At the ML-DFT-r2SCAN level, orthorhombic ordered Zr<sub>0.5</sub>Ti<sub>1.5</sub>Co in Cmcm shows a heat of formation of -0.17 eV atom⁻¹.
According to ML-r2SCAN+rVV10, CaAg(001) deposited on CoSi<sub>2</sub>(111) (remark: this method failed a lab check) has an ideal work of separation of 2.30 J/m2.
At the ML-r2SCAN with HSE06's shift level, a-Te<sub>54</sub>Sb<sub>20</sub>Ge<sub>17</sub>Se<sub>9</sub> (remark: a learned potential made the glass; this method failed a lab check) shows an estimated Tauc-plot optical bandgap of 0.66 eV.
At the ML-r2SCAN with hybrid band edges level, GaN with a La<sub>0.5</sub>Sm<sub>0.5</sub>O<sub>1.09</sub>N<sub>0.27</sub> overlayer (remark: a learned potential made the glass; this method failed a lab check; 4f levels left out) shows an electron injection barrier of 0.86 eV.
According to ML-DFT-r2SCAN, triclinic Na<sub>2</sub>Y<sub>15</sub>Si<sub>7</sub>Ag<sub>3</sub>Rh<sub>2</sub> in P1 has a shear elastic modulus of 33.3 GPa.
According to ML-DFT-r2SCAN, cubic Ta<sub>6</sub>AlSi(111) surface in Pm-3 has a specific surface energy of 2.29 J/m2.
According to ML-HSE06+SOC, In0.125Ga0.875P/Al0.25Ga0.75P on Ge(110) (remark: this method failed a lab check) has a conduction band offset ΔE<sub>c</sub> (positive if lower in In<sub>0.125</sub>Ga<sub>0.875</sub>P) of -0.06 eV.
According to ML-r2SCAN+rVV10 with HSE06 band edges, the KF(100)/CuGaSe<sub>2</sub>(110) heterointerface has a valence band offset ΔE<sub>v</sub> (positive if lower in CuGaSe<sub>2</sub>) of -3.67 eV.
According to ML-r2SCAN+rVV10 with HSE06 band edges, the MoSSe monolayer (S side down)/HfN(100) interface (remark: this method failed a lab check) has an electron injection barrier of 0.36 eV.
According to ML-r2SCAN+rVV10, rhombohedral Ba<sub>2</sub>NiPt in R3m has an intraband plasma frequency of 2.03 eV.
At the ML model of a dielectric-dependent hybrid+SOC level, Sr<sub>0.5</sub>Ba<sub>0.5</sub>ZrO<sub>3</sub>/KNb<sub>0.75</sub>Ta<sub>0.25</sub>O<sub>3</sub>, (001) orientation, at the in-plane lattice constant of La<sub>0.5</sub>Bi<sub>0.5</sub>Al<sub>0.75</sub>Sc<sub>0.25</sub>O<sub>3</sub> (remark: this method failed a lab check) shows a conduction band offset ΔE<sub>c</sub> (positive if lower in Ba<sub>0.5</sub>Sr<sub>0.5</sub>ZrO<sub>3</sub>) of -2.16 eV.
At the ML-r2SCAN+rVV10 level, a-SnO<sub>2</sub>–Al<sub>2</sub>O<sub>3</sub>–ZnO (63 mol% SnO<sub>2</sub>, 21.2 mol% Al<sub>2</sub>O<sub>3</sub>, 15.8 mol% ZnO) (remark: a learned potential made the glass) shows a Young's modulus of 139 GPa.